Surrogate-model predictions

## cubic Ti3AlC(110)/tetragonal Ni3P(100) junction
surrogate r2SCAN+rVV10 results
work of separation W_sep: 4.89 J/m^2

## hexagonal Lu(0001)/cubic GaN(111)A junction
surrogate r2SCAN+rVV10 results
remark: this method failed a lab check: work of separation
work of separation W_sep: 4.46 J/m^2

## cubic ZrO2(110)/cubic KI(110) junction
surrogate r2SCAN+rVV10 results
work of separation W_sep: 0.46 J/m^2

## tetragonal NbTe4(111)/cubic HfW2(111) junction
surrogate r2SCAN+rVV10 results
work of separation W_sep: 3.29 J/m^2